ML-r2SCAN on a learned potential's paths predicts that Fr diffusion via vacancies in FrBCl4 [Pnma] (ion charge: 1, path: the easiest) has a migration barrier of 0.46 eV.
ML-r2SCAN on a learned potential's paths predicts that Al migration by the interstitial mechanism in Sr2Mn3Al10CoPd [I4/mmm] (path: the easiest) has a migration barrier of 0.70 eV.
ML-HSE06 on a learned potential's paths gives F diffusion via vacancies in barium fluoride [P4_2/mnm] (ion charge: -1, path: the easiest) a migration barrier of 0.18 eV.
ML-r2SCAN on a learned potential's paths gives Sc migration by the vacancy mechanism in CuSc4Nb5O20 [P2/c] (charge: 2, path: the easiest) a migration barrier of 2.13 eV.
ML-HSE06 on a learned potential's paths gives Ga diffusion via vacancies in scandium gallium aluminum oxide ScGaAl2O6 [Pna2_1] (ion charge: 2, path: the easiest) a migration barrier of 1.61 eV.
ML-r2SCAN on a learned potential's paths predicts that B migration by the vacancy mechanism in NiB4 [R-3m] (path: the easiest) has a migration barrier of 0.92 eV.
ML-r2SCAN on a learned potential's paths gives Ca_i diffusion in Ca3Ni(CN)3 [P6_3/m] (ion charge: 2, path: the easiest) a migration barrier of 0.79 eV.
ML-r2SCAN+U on a learned potential's paths predicts that Li migration by the vacancy mechanism in LiMnLaF6 [P321] (charge: 1, path: the easiest) has a migration barrier of 0.74 eV.
ML-r2SCAN on a learned potential's paths predicts that Cd diffusion via vacancies in cadmium iridium oxide CdIrO4 [C2/c] (ion charge: 2, path: the easiest) has a migration barrier of 1.02 eV.
ML-HSE06 on a learned potential's paths gives Cu migration by the interstitial mechanism in CuSbS2 [I-42d] (charge: 1, path: the easiest) a migration barrier of 0.19 eV.
ML-r2SCAN on a learned potential's paths predicts that Sn_i diffusion in Ca2In2Ga10Sn2Au3 [P2/m] (path: the easiest) has a migration barrier of 0.33 eV.
ML-r2SCAN on a learned potential's paths gives Te migration by the vacancy mechanism in TeFeN2 [Pna21] (path: the easiest) a migration barrier of 1.07 eV.
ML-HSE06 on a learned potential's paths gives Ba_i diffusion in Ba2InBO5 [P6_3/mmc] (ion charge: 2, path: the easiest) a migration barrier of 0.33 eV.
ML-r2SCAN on a learned potential's paths gives Ca migration by the vacancy mechanism in Ca2Ge [Fm-3m] (charge: 2, path: the easiest) a migration barrier of 0.51 eV.
ML-r2SCAN on a learned potential's paths predicts that N_i diffusion in Ba6Sb2N [Cmce] (path: the easiest) has a migration barrier of 0.79 eV.
ML-HSE06 on a learned potential's paths predicts that Ba_i diffusion in barium tetratitanate [P-6c2] (ion charge: 2, path: the easiest) has a migration barrier of 3.16 eV.